Task: estimate the ML-r2SCAN result for amorphous P52Ba24Si17B7 (remark: a learned potential made the glass).
Answer: ΔE_form -0.72 eV/atom

Q: What does ML-r2SCAN give for amorphous N58Nb16Si16B10 (remark: a learned potential made the glass)?
A: The ΔE_form is -1.10 eV/atom.

Q: What does ML-r2SCAN+rVV10 give for amorphous Hf0.66Al0.34O1.471N0.239 (remark: a learned potential made the glass)?
A: The ΔE_form is -3.27 eV/atom.

Q: What does ML-r2SCAN+rVV10 give for amorphous Fe72La22Zn6 oxide (remark: a learned potential made the glass)?
A: The ΔE_form is -2.47 eV/atom.

Task: estimate the ML-r2SCAN result for amorphous Al43Zr22Ni28Ta7 (remark: a learned potential made the glass).
Answer: ΔE_form -0.39 eV/atom

Q: What does ML-r2SCAN+rVV10 give for amorphous 85TiO2-15MgO (mol%) (remark: a learned potential made the glass)?
A: The ΔE_form is -3.27 eV/atom.

Task: estimate the ML-r2SCAN+rVV10 result for amorphous Si9C86N5 (mass density 2.476 g cm⁻³) (remark: a learned potential made the glass).
Answer: ΔE_form 0.49 eV/atom

Q: What does ML-r2SCAN+rVV10 give for amorphous 73.3SiO2-15.6CaO-6.1B2O3-5P2O5 (mol%) (remark: a learned potential made the glass)?
A: The ΔE_form is -2.92 eV/atom.

Q: What does ML-r2SCAN+rVV10 give for amorphous Ga46W22Ge20Ba12 oxide (remark: a learned potential made the glass)?
A: The ΔE_form is -2.13 eV/atom.

Q: What does ML-r2SCAN+rVV10 give for amorphous Zr48Al25Fe20Si7 oxide (remark: a learned potential made the glass)?
A: The ΔE_form is -3.26 eV/atom.

Q: What does ML-r2SCAN+rVV10 give for amorphous Si60Al23Zr17 oxide (remark: a learned potential made the glass)?
A: The ΔE_form is -3.10 eV/atom.

Task: estimate the ML-r2SCAN+rVV10 result for amorphous Si13Sb3Te84 (remark: a learned potential made the glass).
Answer: ΔE_form 0.08 eV/atom

Q: What does ML-r2SCAN+rVV10 give for amorphous Ge51Sn6Zr34In9 (remark: a learned potential made the glass)?
A: The ΔE_form is -0.32 eV/atom.

Q: What does ML-r2SCAN+rVV10 give for amorphous Ge32Si12Te56 (remark: a learned potential made the glass)?
A: The ΔE_form is 0.05 eV/atom.

Q: What does ML-r2SCAN+rVV10 give for amorphous 31B2O3-24Li2O-45SiO2 (mol%) (remark: a learned potential made the glass)?
A: The ΔE_form is -2.68 eV/atom.

Task: estimate the ML-r2SCAN+rVV10 result for amorphous Ti39As3Te44S14 (remark: a learned potential made the glass).
Answer: ΔE_form -0.66 eV/atom

Q: What does ML-r2SCAN+rVV10 give for amorphous 81TiO2-13.7Nb2O5-5.4Al2O3 (mol%) (remark: a learned potential made the glass)?
A: The ΔE_form is -3.18 eV/atom.

Q: What does ML-r2SCAN+rVV10 give for amorphous 28.2Al2O3-36.2WO3-29.5GeO2-6In2O3 (mol%) (remark: a learned potential made the glass)?
A: The ΔE_form is -2.42 eV/atom.

Task: estimate the ML-r2SCAN+rVV10 result for amorphous 88.7Y2O3-11.3PbO (mol%) (remark: a learned potential made the glass).
Answer: ΔE_form -3.68 eV/atom

Task: estimate the ML-r2SCAN result for amorphous Fe64Al22B14 (remark: a learned potential made the glass).
Answer: ΔE_form -0.04 eV/atom

Task: estimate the ML-r2SCAN result for amorphous Zr85Si15 (remark: a learned potential made the glass).
Answer: ΔE_form -0.19 eV/atom

Task: estimate the ML-r2SCAN+rVV10 result for amorphous 47.5B2O3-36.1SiO2-16.4K2O (mol%) (remark: a learned potential made the glass).
Answer: ΔE_form -2.62 eV/atom

Q: What does ML-r2SCAN+rVV10 give for amorphous C41H52La7 (mass density 2.372 g cm⁻³) (remark: a learned potential made the glass)?
A: The ΔE_form is -0.02 eV/atom.

Task: estimate the ML-r2SCAN+rVV10 result for amorphous 31.2In2O3-25Ga2O3-29.7SnO2-14.1ZnO (mol%) (remark: a learned potential made the glass).
Answer: ΔE_form -1.83 eV/atom

Task: estimate the ML-r2SCAN+rVV10 result for amorphous Sb51Ge24Se25 (remark: a learned potential made the glass).
Answer: ΔE_form 0.02 eV/atom

Q: What does ML-r2SCAN give for amorphous Co69Nb18Ta13 (remark: a learned potential made the glass)?
A: The ΔE_form is 0.06 eV/atom.

Task: estimate the ML-r2SCAN+rVV10 result for amorphous Ge20Si13Se67 (remark: a learned potential made the glass).
Answer: ΔE_form -0.27 eV/atom

Task: estimate the ML-r2SCAN result for amorphous Ni93Ta4B3 (remark: a learned potential made the glass).
Answer: ΔE_form 0.07 eV/atom

Q: What does ML-r2SCAN give for amorphous Ir64B19Si17 (remark: a learned potential made the glass)?
A: The ΔE_form is -0.25 eV/atom.

Task: estimate the ML-r2SCAN+rVV10 result for amorphous Ge4Ta10Te62Se24 (remark: a learned potential made the glass).
Answer: ΔE_form -0.09 eV/atom

Q: What does ML-r2SCAN+rVV10 give for amorphous 48.6HfO2-43.2TiO2-8.1Al2O3 (mol%) (remark: a learned potential made the glass)?
A: The ΔE_form is -3.49 eV/atom.

Task: estimate the ML-r2SCAN+rVV10 result for amorphous Te68Si32 oxide (remark: a learned potential made the glass).
Answer: ΔE_form -1.65 eV/atom